# Estimates from a network trained on simulations for materials that may not exist

With ML-r2SCAN, we obtain for Pd6GaAl (P4/mmm) a permittivity at 633 nm (ε1) of -1.4. Calculations on Zr<sub>3</sub>Pd<sub>4</sub>P<sub>4</sub> (Immm, #71) with ML-r2SCAN yield an elastic constant (C12) of 133 GPa. With ML-r2SCAN+rVV10, we obtain for the interface between Cr(110) and LiCl(110) (remark: this method failed a lab check) a contact angle of 138 degrees. Calculations on CaSc<sub>5</sub>Au<sub>6</sub> (Immm, #71) with ML-r2SCAN yield a resistivity times mean free path of 13.0 ×10⁻¹⁶ Ω m².